Machine-learning estimates, not calculations

With ML-predicted r2SCAN+rVV10, we obtain for P21/c TaON(100) on P2/c YTaO4(001) a work of separation of 2.58 J/m².

Calculations on Fe (110) on a VSi-terminated V3Si (001) (A15 type) substrate with ML-predicted r2SCAN+rVV10 (remark: this method has passed no lab check, and failed one on pairs that react) yield a work of separation of 4.7 J/m².